Values estimated by a neural network for possibly hypothetical materials (not simulated directly):

Calculations on a film of F4̄3m AlSb(110) on Imma Zn₂SnO₄(010) [spinel (110)] with ML-r2SCAN+rVV10 with HSE06 band edges yield a barrier height for holes going from AlSb to Zn₂SnO₄ of 2.48 eV.
Calculations on a film of I4/mmm Rb₂CaH₄(001) on Pnma MoO₃(100) with ML-r2SCAN+rVV10 with HSE06 band edges yield a barrier height for holes going from Rb₂CaH₄ to MoO₃ of 2.37 eV.
Calculations on a film of Fm3̄m KF(100) on Fd3̄m Si(110) with ML-r2SCAN+rVV10 with HSE06 band edges yield a barrier height for holes going from KF to Si of -4.74 eV.
With ML-r2SCAN+rVV10 with HSE06 band edges, we obtain for a film of P3̄m1 SnS₂(0001) on I4̄2d AgInS₂(101) a barrier height for holes going from SnS₂ to AgInS₂ of -1.20 eV.
With ML-r2SCAN+rVV10 with HSE06 band edges, we obtain for P-3m1 BaMg2Bi2(0001) on R-3m SrCN2(01-12) a barrier height for holes going from BaMg₂Bi₂ to SrCN₂ of 2.89 eV.
Calculations on a film of P3̄m1 Mg₃Sb₂(0001) on C2/c SrSiO₃(101̄) with ML-r2SCAN+rVV10 with HSE06 band edges yield a barrier height for holes going from Mg₃Sb₂ to SrSiO₃ of 5.09 eV.
With ML-r2SCAN+rVV10 with HSE06 band edges, we obtain for a film of Fm3̄m YN(100) on P6₃/m Si₃N₄(112̄0) a barrier height for holes going from YN to Si₃N₄ of 1.21 eV.
With ML-r2SCAN+rVV10 with HSE06 band edges, we obtain for Fm-3m CaF2(111) on C2/c ZnSiO3(110) a barrier height for holes going from CaF₂ to ZnSiO₃ of -1.68 eV.
Calculations on Fddd Ag2SO4(001) on P63mc MgTe(11-20) with ML-r2SCAN+rVV10 with HSE06 band edges yield a barrier height for holes going from Ag₂SO₄ to MgTe of -1.31 eV.
Calculations on F-43m CuI(110) on F-43m GaSb(100) with ML-r2SCAN+rVV10 with HSE06 band edges yield a barrier height for holes going from CuI to GaSb of -0.73 eV.
Calculations on P4/nmm SrHCl(001) on I-42m Zr3GeO8(101) with ML-r2SCAN+rVV10 with HSE06 band edges yield a barrier height for holes going from SrHCl to Zr₃GeO₈ of 0.67 eV.
With ML-r2SCAN+rVV10 with HSE06 band edges, we obtain for a film of Fm3̄m PbSe(100) on F4̄3m InSb(110) a barrier height for holes going from PbSe to InSb of -0.31 eV.